Estimated by a model fitted to DFT

Task: estimate the ML-r2SCAN+rVV10 result for SrZrO3(110) (Pm-3m) covered by Cs2SnCl6(110) (Fm-3m).
Answer: W_sep 0.33 J/m2